Machine-learning estimates, not calculations

Calculations on the N_i–Cr_i complex in m-ZrO2 with ML-hybrid DFT (HSE06) yield a pair binding energy for Cr_i⁺² + N_i⁺² -> (Cr_i-N_i)⁺⁴ (energy released on pairing) of -0.21 eV.